formula & symmetry & method & K/μ \\
\hline
Ti$_4$SiC$_2$ & No. 194 & ML-r2SCAN & 1.52 \\
ZnCo$_6$Be$_{12}$ & No. 204 & ML-r2SCAN & 1.38 \\
In$_8$Cr$_6$Te$_6$Se$_6$S$_3$ & No. 15 & ML-r2SCAN & 1.95 \\
Ni$_6$Pd$_2$LaCaB$_2$ & No. 191 & ML-r2SCAN & 2.26 \\
Ni$_6$Sc$_2$P$_5$ & No. 139 & ML-r2SCAN & 2.24 \\
YbY$_2$S$_4$ & No. 62 & ML-r2SCAN & 1.87 \\
LuSbO$_3$ & No. 62 & ML-r2SCAN & 1.87 \\
InMnRuMg & No. 216 & ML-r2SCAN & 2.19 \\
Pd$_6$MnV & No. 65 & ML-r2SCAN & 2.57 \\
Hg$_2$Cu$_2$Al$_4$Ba$_3$ & No. 5 & ML-r2SCAN & 2.12 \\
NaTc$_3$H$_2$I$_3$O$_{12}$ & No. 15 & ML-r2SCAN+U & 1.57 \\
Cu$_2$PtZr & No. 11 & ML-r2SCAN & 3.33 \\
AlHo$_2$O$_3$N & No. 107 & ML-r2SCAN & 1.54 \\
La$_4$Ca$_2$S$_3$OF$_8$ & No. 13 & ML-r2SCAN & 2.23 \\
CuYHf$_4$ & No. 123 & ML-r2SCAN & 1.92 \\
Ga$_{10}$Al$_7$Ta$_3$Ba$_8$ & No. 156 & ML-r2SCAN & 1.56 \\